Crystal; Symmetry; Method; Birefringence (λ = 589 nm)
Hg8H4CaO4; P2/c; ML-r2SCAN+rVV10 shifted to the HSE06 gap; 0.74
Li4ZnN2; C222; ML-r2SCAN shifted to the HSE06 gap; 0.45
Pb2YGaO6; P21/c; ML-r2SCAN shifted to the HSE06 gap; 0.148
C22H28I2N4O2PtS2; P-1; ML-r2SCAN+rVV10 shifted to the HSE06 gap; 0.37
ordered Sr3.5Ca0.5LaBi7O16; P-1; ML-r2SCAN+rVV10 shifted to the HSE06 gap; 0.060
Na8Ta2WSe12; C2/c; ML-r2SCAN+rVV10 shifted to the HSE06 gap; 0.27
Mg2UTaIn4S12; P2/m; ML-r2SCAN+rVV10 shifted to the HSE06 gap; 0.46
KAg2SeF; P-1; ML-r2SCAN+rVV10 shifted to the HSE06 gap; 0.58
Na2HfF6; P42/mnm; ML-r2SCAN shifted to the HSE06 gap; 0.0147
KMgTi2Sb4Te10; Cc; ML-r2SCAN shifted to the HSE06 gap; 0.61
ordered Na0.2Cs0.8Cl; Immm; ML-r2SCAN+rVV10 shifted to the HSE06 gap; 0.0031
Ba3Ge2O7; I4/mmm; ML-r2SCAN+U shifted to the HSE06 gap; 0.027
HfH2TeO6; P1; ML-r2SCAN shifted to the HSE06 gap; 0.066
C12H8Ca2O6; P21/c; ML-r2SCAN shifted to the HSE06 gap + SOC; 0.37
Rb2MgS2; Ibam; ML-r2SCAN+rVV10 shifted to the HSE06 gap; 0.032
SrP2; P21/c; ML-r2SCAN shifted to the HSE06 gap; 0.69
ZnEr2CoO5; Immm; ML-r2SCAN+U shifted to the HSE06 gap; 0.057
LiGeSe2; P-1; ML-r2SCAN+rVV10 shifted to the HSE06 gap; 0.33
Sr2Ca(OH)6; R-3; ML-r2SCAN shifted to the HSE06 gap; 0.0073
MnCo(BF4)F2; C2; ML-r2SCAN+U shifted to the HSE06 gap; 0.032
Ca3Cu3(PO4)4; P21/c; ML-r2SCAN shifted to the HSE06 gap; 0.069
CrSnRuO6; P-31c; ML-r2SCAN+U shifted to the HSE06 gap; 0.41
MgSc2Te4; I-42m; ML-r2SCAN+rVV10 shifted to the HSE06 gap; 0.119
ordered CaTe0.75S0.25; P2/c; ML-r2SCAN+rVV10 shifted to the HSE06 gap; 0.0050